Estimated by a model fitted to DFT

- Pm-3m TmTl(111) on Pm-3m Cu3Au(111): estimated r²SCAN+rVV10 work per unit area to separate the interface into two free surfaces 2.4 J m-2
- zinc selenide (100) on top of silicon carbide (110) [F-43m]: estimated r²SCAN+rVV10 work per unit area to separate the interface into two free surfaces 0.9 J m-2
- P-6m2 MoP(10-11) on Fm-3m KBr(110): estimated r²SCAN+rVV10 (remark: this method failed a lab check: work of separation) work per unit area to separate the interface into two free surfaces 0.5 J m-2
- Cu3Au (100) on top of nickel monosilicide (011): estimated r²SCAN+rVV10 work per unit area to separate the interface into two free surfaces 3.4 J m-2
- film of aluminum (001) on hafnium silicate (100): estimated r²SCAN+rVV10 (remark: this method failed a lab check: a work of adhesion's change between two substrates) reversible work per unit area to separate the interface into two free surfaces 0.8 J m-2
- rubidium sulfide (111) on top of strontium metaantimonate (11-20): estimated r²SCAN+rVV10 work per unit area to separate the interface into two free surfaces 0.7 J m-2
- LaMg (100) on top of Cr5B3 (112): estimated r²SCAN+rVV10 work per unit area to separate the interface into two free surfaces 3.1 J m-2
- hafnium digermanide (021) on top of dimolybdenum boride (101): estimated r²SCAN+rVV10 work per unit area to separate the interface into two free surfaces 3.4 J m-2
- copper (100) on top of strontium metaniobate (011): estimated r²SCAN+rVV10 (remark: this method failed a lab check: work of separation) work per unit area to separate the interface into two free surfaces 0.7 J m-2
- Pt2Ge3 (100) on top of Ba4Ta2O9 (0001): estimated r²SCAN+rVV10 (remark: this method failed a lab check: work of separation) work per unit area to separate the interface into two free surfaces 0.9 J m-2
- silver copper sulfide (100) on top of AgCd2GaS4 (010): estimated r²SCAN+rVV10 work per unit area to separate the interface into two free surfaces 0.7 J m-2
- TiRu (110) on top of silver indium selenide (101): estimated r²SCAN+rVV10 (remark: this method failed a lab check: work of separation) work per unit area to separate the interface into two free surfaces 2.4 J m-2
- film of cadmium (0001) on scandium phosphate (100): estimated r²SCAN+rVV10 (remark: this method failed a lab check: a work of adhesion's change between two substrates) reversible work per unit area to separate the interface into two free surfaces 0.4 J m-2
- Pt2B (10-10) on top of barium fluoride (110): estimated r²SCAN+rVV10 (remark: this method failed a lab check: work of separation) work per unit area to separate the interface into two free surfaces 0.4 J m-2
- Pnma LaYO3(110) on P63mc AlN(10-10): estimated r²SCAN+rVV10 work per unit area to separate the interface into two free surfaces 2 J m-2
- Cu3Al (100) on top of Hf3Al3C5 (0001): estimated r²SCAN+rVV10 work per unit area to separate the interface into two free surfaces 3 J m-2